Ag2Cu3La3Rh (space group P-62m) | ML-r2SCAN | interband ε2 (3 eV) 11
Au4LaZn4 (space group P4_2/nmc) | ML-r2SCAN | interband ε2 (3 eV) 9
AlCa2Ga3 (space group C2/m) | ML-r2SCAN | interband ε2 (3 eV) 17
La4Ni4Sb2Sc2Si5 (space group P-4m2) | ML-r2SCAN | interband ε2 (3 eV) 13